## Ga5InS8 (Cc), interstitial indium diffusion, ion charge: 2, path: the easiest
ML-r2SCAN+rVV10 on a learned potential's paths results
migration barrier: 0.6 eV

## Cs2F (P-3m1)
ML-r²SCAN results
room-temperature resistivity: 22 μΩ-cm